Estimates for ideal, clean interfaces

ML-predicted r2SCAN+rVV10 run on film of MoSi2(001) on Na(100) finished: work of separation = 1.44 J/m²
ML-predicted r2SCAN+rVV10 run on film of tetragonal BaTiO3(110) on AgGaSe2(110) finished: work of separation = 1.02 J/m²